{"compound": "CaCo₂GeO₆", "space_group": "C2/m, no. 12", "system": "(101̄) slab", "method": "ML-r2SCAN", "predicted E_g(surface) [eV]": 1.81}